Estimated by a model fitted to DFT

ML-predicted HSE06 run on Hf0.5Zr0.5O2 in hafnia's polar orthorhombic form, with Hf and Zr in alternate (001) planes, Ge_Zr substitutional defect next to Ag substituting for Zr (remark: shallow levels aren't counted) finished: transition level above valence band (-2/-3) = 1.91 eV
surrogate HSE06 run on 4H-SiC, Be_C substitution paired with titanium replacing a silicon atom (remark: shallow levels aren't counted) finished: ε(0/-1) − E_V = 1.05 eV
ML-predicted HSE06 run on rhombohedral LaAlO3, complex of Cl in place of one O atom and Mg in place of one La atom (remark: shallow levels aren't counted) finished: position of the +2/+1 level above the VBM = 0.31 eV
surrogate HSE06 run on cubic GaP, In_Ga-K_Ga complex (remark: shallow levels aren't counted) finished: thermodynamic charge transition level (0/-1) from the valence band = 0.66 eV